Properties predicted by machine learning for real and hypothetical materials:

Ir in Mo at 600 K
functional: ML-r2SCAN meta-GGA
free energy of segregation to grain boundaries: -1.28 eV

Pd impurity in Mo at T = 500 K
functional: ML-r2SCAN meta-GGA
free energy of segregation to grain boundaries: -1.19 eV

La impurity in Ta at T = 900 K
functional: ML-r2SCAN meta-GGA
free energy of segregation to grain boundaries: -1.30 eV

Ir impurity in Mo at T = 450 K
functional: ML-r2SCAN meta-GGA
free energy of segregation to grain boundaries: -1.31 eV

N in Cu at 450 K
functional: ML-r2SCAN meta-GGA
free energy of segregation to grain boundaries: -0.66 eV

Sr in Ag at 450 K
functional: ML-r2SCAN meta-GGA
free energy of segregation to grain boundaries: -0.97 eV

I in Al at 800 K
functional: ML-r2SCAN meta-GGA
free energy of segregation to grain boundaries: -1.76 eV

Hf in Cu at 800 K
functional: ML-r2SCAN meta-GGA
free energy of segregation to grain boundaries: -0.83 eV

Ba impurity in Cu at T = 450 K
functional: ML-r2SCAN meta-GGA
free energy of segregation to grain boundaries: -2.33 eV

K impurity in Pd at T = 800 K
functional: ML-r2SCAN meta-GGA
free energy of segregation to grain boundaries: -0.92 eV

Co in Mo at 500 K
functional: ML-r2SCAN meta-GGA
free energy of segregation to grain boundaries: -1.07 eV

B impurity in Ni at T = 900 K
functional: ML-r2SCAN meta-GGA
free energy of segregation to grain boundaries: -1.58 eV

K impurity in Mo at T = 900 K
functional: ML-r2SCAN meta-GGA
free energy of segregation to grain boundaries: -2.24 eV

Zn in Al at 650 K
functional: ML-r2SCAN meta-GGA
free energy of segregation to grain boundaries: -0.16 eV

Ba impurity in W at T = 700 K
functional: ML-r2SCAN meta-GGA
free energy of segregation to grain boundaries: -3.07 eV

Ti in Ru at 900 K
functional: ML-r2SCAN meta-GGA
free energy of segregation to grain boundaries: -0.28 eV

Pt impurity in Au at T = 550 K
functional: ML-r2SCAN meta-GGA
free energy of segregation to grain boundaries: -0.06 eV

Mg impurity in Ti at T = 550 K
functional: ML-r2SCAN meta-GGA
free energy of segregation to grain boundaries: -0.17 eV

In impurity in Ni at T = 450 K
functional: ML-r2SCAN meta-GGA
free energy of segregation to grain boundaries: -0.74 eV

Tc in Co at 750 K
functional: ML-r2SCAN meta-GGA
free energy of segregation to grain boundaries: -0.24 eV

Pb impurity in Ag at T = 900 K
functional: ML-r2SCAN meta-GGA
free energy of segregation to grain boundaries: -0.27 eV

Au in Cu at 650 K
functional: ML-r2SCAN meta-GGA
free energy of segregation to grain boundaries: -0.33 eV

C impurity in Al at T = 500 K
functional: ML-r2SCAN meta-GGA
free energy of segregation to grain boundaries: -0.49 eV

N impurity in Al at T = 750 K
functional: ML-r2SCAN meta-GGA
free energy of segregation to grain boundaries: -0.33 eV

Tc impurity in Co at T = 600 K
functional: ML-r2SCAN meta-GGA
free energy of segregation to grain boundaries: -0.24 eV

La impurity in Rh at T = 500 K
functional: ML-r2SCAN meta-GGA
free energy of segregation to grain boundaries: -1.81 eV

Ti impurity in Cu at T = 750 K
functional: ML-r2SCAN meta-GGA
free energy of segregation to grain boundaries: -0.43 eV

Si in Co at 400 K
functional: ML-r2SCAN meta-GGA
free energy of segregation to grain boundaries: -0.31 eV

Hg impurity in Au at T = 900 K
functional: ML-r2SCAN meta-GGA
free energy of segregation to grain boundaries: -0.25 eV

H in Rh at 550 K
functional: ML-r2SCAN meta-GGA
free energy of segregation to grain boundaries: -0.39 eV

Hg in Ni at 800 K
functional: ML-r2SCAN meta-GGA
free energy of segregation to grain boundaries: -0.79 eV

Zr impurity in Al at T = 400 K
functional: ML-r2SCAN meta-GGA
free energy of segregation to grain boundaries: -0.47 eV